Learned estimates of DFT results for possibly hypothetical materials (not calculations)

| Compound | Symmetry | Case | Theory | Remark | Acceptor ionization energy (0/-) [eV] |
|---|---|---|---|---|---|
| Sc2W3O12 | Pbcn | Ba substituting for Sc | ML-r2SCAN with HSE06 band edges | further charges may be stable | 1.43 |
| Ba2SrAl2As4 | C2/m | O substituting for As | ML-DD-RSH-CAM | further charges may be stable | 1.08 |
| ZnGeAs2 | I-42d | Al substituting for Ge | ML-HSE06 hybrid DFT | further charges may be stable | 0.02 |
| YCuTeS | P21/c | Mg substituting for Y | ML-HSE06 hybrid DFT | further charges may be stable | 0.02 |
| Be7C2N2 | Pmma | N vacancy defect | ML-HSE06 hybrid DFT | further charges may be stable | 2.58 |
| Al4B6O15 | R3 | Be substituting for B | ML-HSE06 hybrid DFT | further charges may be stable | 1.35 |
| alpha-B6O | - | N substituting for O | ML-HSE06 hybrid DFT | further charges may be stable | 1.31 |
| Ba2CaSe3 | Fddd | Gd substituting for Ca | ML-HSE06 hybrid DFT | further charges may be stable; 4f levels left out | 3.01 |